Learned estimates of DFT results for possibly hypothetical materials (not simulated directly):

amorphous Al0.6Ca0.4O1.11N0.12/GaN stack by ML-r2SCAN with hybrid band edges (remark: a learned potential made the glass; this method failed a lab check) => conduction band offset of Al0.6Ca0.4O1.11N0.12 with respect to GaN 1.86 eV
LuSi on β-Ga2O3(100) by ML-r2SCAN with HSE06 band edges (remark: this method failed a lab check) => electron barrier height 0.01 eV
Bi4Te2Se (#10) by ML-r2SCAN => shear elastic modulus 14.3 GPa
Co3Zn2Si5N10 (#24) by ML-r2SCAN => formation energy from the elements -0.78 eV/atom
La0.9Hf0.1OxNy glass (N/(N+O) = 0.3) by ML-r2SCAN with HSE06's shift (remark: a learned potential made the glass; this method failed a lab check) => estimated optical band gap (Tauc) 2.98 eV
W(100) contact to monolayer MoSe2 by ML-r2SCAN+rVV10 with HSE06 band edges (remark: this method failed a lab check) => electron barrier height 0.77 eV
CdCaO2 (#227) by ML-r2SCAN => formation energy from the elements -2.26 eV/atom
OsCoCrAc2O10 (#149) by ML-r2SCAN+U => hole effective mass mp* 6.0 m₀